# Predictions of a model fitted to DFT (not simulated directly)

When a cubic MgAl2O4 (110)/tetragonal GeO2 (100) junction is calculated with ML-r2SCAN+rVV10 (remark: this method failed a lab check), the W_sep is 1.47 J m-2.

When P63/mmc PtSb(10-11) on R-3m Bi2Te3(0001) is calculated with ML-r2SCAN+rVV10 (remark: this method failed a lab check), the W_sep is 0.80 J m-2.

We ran ML-r2SCAN+rVV10 on a hexagonal ScAl3C3 (0001)/monoclinic LaTaO4 (100) junction (remark: this method failed a lab check) and found that its W_sep is 1.92 J m-2.

We ran ML-r2SCAN+rVV10 on a rhombohedral YOF (0001)/rhombohedral Ba2NF (01-12) junction (remark: this method failed a lab check) and found that its W_sep is 0.38 J m-2.

We ran ML-r2SCAN+rVV10 on R-3m RbSmO2(10-14) on P63/mmc Dy(0001) (remark: this method failed a lab check) and found that its W_sep is 1.34 J m-2.

We ran ML-r2SCAN+rVV10 on a rhombohedral Sb (0001)/tetragonal Ba2SnO4 (001) junction (remark: this method failed a lab check) and found that its W_sep is 0.29 J m-2.

We ran ML-r2SCAN+rVV10 on a body-centered tetragonal In (001)/cubic RhSi (100) junction (remark: this method failed a lab check) and found that its W_sep is 1.71 J m-2.

We ran ML-r2SCAN+rVV10 on a tetragonal LaOF (100)/orthorhombic Sr3P4 (110) junction (remark: this method failed a lab check) and found that its W_sep is 0.90 J m-2.

When Fm-3m Ag(100) on I-42d CuGaSe2(110) is calculated with ML-r2SCAN+rVV10 (remark: this method failed a lab check), the W_sep is 1.00 J m-2.

When I41/amd YSi2(103) on Pn-3m Cu2O(111), fit 2 is calculated with ML-r2SCAN+rVV10 (remark: this method failed a lab check), the W_sep is 1.95 J m-2.

When I4/mmm CsAuCl3(001) on Pnma SrIn2O4(101), fit 4 is calculated with ML-r2SCAN+rVV10 (remark: this method failed a lab check), the W_sep is 0.48 J m-2.

We ran ML-r2SCAN+rVV10 on a cubic YSb (100)/monoclinic LuNbO4 (010) junction (remark: this method failed a lab check) and found that its W_sep is 0.71 J m-2.

When an orthorhombic CoB (001)/hexagonal La (0001) junction is calculated with ML-r2SCAN+rVV10 (remark: this method failed a lab check), the W_sep is 3.71 J m-2.

When Cmcm TaB(001) on Pmmn Cu3Sn(001) is calculated with ML-r2SCAN+rVV10 (remark: this method failed a lab check), the W_sep is 3.02 J m-2.

We ran ML-r2SCAN+rVV10 on a 1T-PdTe2 (0001)/orthorhombic LaOS (201) junction (remark: this method failed a lab check) and found that its W_sep is 0.51 J m-2.

We ran ML-r2SCAN+rVV10 on a tetragonal AgAlS2 (101)/tetragonal Ba2ZrO4 (001) junction (remark: this method failed a lab check) and found that its W_sep is 0.94 J m-2.

We ran ML-r2SCAN+rVV10 on a fcc Au (111)/tetragonal AgInSe2 (110) junction (remark: this method failed a lab check) and found that its W_sep is 1.00 J m-2.

We ran ML-r2SCAN+rVV10 on a tetragonal Sr3Ti2O7 (001)/tetragonal AgAuF4 (100) junction (remark: this method failed a lab check) and found that its W_sep is 0.83 J m-2.

We ran ML-r2SCAN+rVV10 on a hexagonal MoS2 (0001)/rhombohedral Ba2BiSbO6 (01-12) junction (remark: this method failed a lab check) and found that its W_sep is 0.30 J m-2.

We ran ML-r2SCAN+rVV10 on a hexagonal SrPd5 (0001)/hexagonal WSe2 (0001) junction (remark: this method failed a lab check) and found that its W_sep is 1.20 J m-2.

We ran ML-r2SCAN+rVV10 on a hexagonal BaAgP (10-12)/monoclinic Cu2SnS3 (010) junction (remark: this method failed a lab check) and found that its W_sep is 1.37 J m-2.

We ran ML-r2SCAN+rVV10 on a WC-type MoP (10-11)/cubic MgTe2 (100) junction (remark: this method failed a lab check) and found that its W_sep is 1.52 J m-2.

When a NaCl-type HoAs (100)/cubic ZrB12 (111) junction is calculated with ML-r2SCAN+rVV10 (remark: this method failed a lab check), the W_sep is 2.15 J m-2.

We ran ML-r2SCAN+rVV10 on a rhombohedral ZnGeO3 (0001)/rhombohedral Ba3As2O8 (01-12) junction (remark: this method failed a lab check) and found that its W_sep is 0.96 J m-2.

We ran ML-r2SCAN+rVV10 on a hexagonal AlN (10-10)/tetragonal CuGaS2 (110) junction (remark: this method failed a lab check) and found that its W_sep is 1.37 J m-2.

We ran ML-r2SCAN+rVV10 on Pm-3m FeCo(110) on F-43m TiPtGe(110) (remark: this method failed a lab check) and found that its W_sep is 3.96 J m-2.

When a tetragonal GeO2 (110)/tetragonal Ba3TiS5 (001) junction, lattice match 2 is calculated with ML-r2SCAN+rVV10 (remark: this method failed a lab check), the W_sep is 1.19 J m-2.

We ran ML-r2SCAN+rVV10 on Fm-3m CdF2(110) on I4/mmm Sr4P2O(001), fit 2 (remark: this method failed a lab check) and found that its W_sep is 1.67 J m-2.

When a cubic ScN (100)/cubic InP (110) junction is calculated with ML-r2SCAN+rVV10 (remark: this method failed a lab check), the W_sep is 0.58 J m-2.

We ran ML-r2SCAN+rVV10 on a cubic TiN (100)/cubic BaSnO3 (110) junction, lattice match 4 (remark: this method failed a lab check) and found that its W_sep is 1.82 J m-2.

We ran ML-r2SCAN+rVV10 on a fcc Cu (110)/orthorhombic CsPbBr3 (010) junction (remark: this method failed a lab check) and found that its W_sep is 0.93 J m-2.

We ran ML-r2SCAN+rVV10 on a TaN (10-10) [P-62m]/trigonal CaZn2P2 (10-11) junction (remark: this method failed a lab check) and found that its W_sep is 2.10 J m-2.